Properties predicted by machine learning for known or invented materials (not calculations)

With ML-r²SCAN+rVV10, we obtain for ordered Ba$_{0.2}$Sr$_{0.8}$Te [I4/mmm, #139] a CBM effective mass of 0.38 m_0.

With ML-r²SCAN+rVV10, we obtain for TlNaCsCl$_{3}$ [P2$_{1}$/m, #11] a CBM effective mass of 0.96 m_0.

With ML-DFT-r2SCAN, we obtain for KSc(CO3)2 [I-42d] a CBM effective mass of 2.16 m_0.

Calculations on NaRuH2Br8 [P1] with ML-r²SCAN+rVV10 yield a CBM effective mass of 5.5 m_0.

Calculations on Sn$_{3}$Sc$_{6}$Ca$_{3}$Ge$_{2}$O$_{22}$ [R$\bar{3}$, #148] with ML-r²SCAN, without spin-orbit coupling, over all directions yield a CBM effective mass of 0.61 m_0.

With ML-r²SCAN+rVV10, we obtain for ordered K$_{0.75}$Rb$_{0.25}$Na$_{2}$TaS$_{4}$ [P$\bar{1}$, #2] a CBM effective mass of 4.2 m_0.

With ML-DFT-r2SCAN, we obtain for Ga$_{2}$Ba$_{3}$Ge$_{3}$O$_{12}$ [Ia$\bar{3}$d, #230] a CBM effective mass of 0.33 m_0.

With ML-DFT-HSE06, we obtain for Mg$_{2}$BaSi$_{2}$O$_{7}$ [Pnma, #62] a CBM effective mass of 0.44 m_0.

Calculations on strontium orthotitanate [I4/mmm, #139] with ML-DFT-r2SCAN yield a CBM effective mass of 0.65 m_0.

Calculations on K$_{3}$SiCl$_{2}$ [Immm, #71] with ML-r²SCAN+rVV10 yield a CBM effective mass of 0.75 m_0.

Calculations on K4Tl2HgCl8 [Fm-3m] with ML-r²SCAN+rVV10 yield a CBM effective mass of 0.80 m_0.

With ML-DFT-r2SCAN, we obtain for SrZnSi$_{2}$P$_{4}$ [I$\bar{4}$, #82] a CBM effective mass of 0.38 m_0.

Calculations on Na$_{2}$SmWO$_{8}$As [Ibca, #73] with ML-DFT-r2SCAN yield a CBM effective mass of 1.52 m_0.

Calculations on K2PaSb2Se6 [C2/m] with ML-r²SCAN+rVV10 yield a CBM effective mass of 2.8 m_0.

Calculations on GaAgRb$_{2}$F$_{6}$ [P3$_{2}$21, #154] with ML-DFT-r2SCAN yield a CBM effective mass of 0.55 m_0.

With ML-r²SCAN, over all directions, we obtain for NaTlZn7Ge9As16N2 [Imm2] a CBM effective mass of 0.086 m_0.